# ML estimates (not simulated directly)

Within ML-r²SCAN+rVV10, against HSE06's band edges, a Na-on-Pb substitution in Pb2Ti3O8 (C2/m) is found to have a defect's deepest level, from the nearer band edge of 0.333 eV.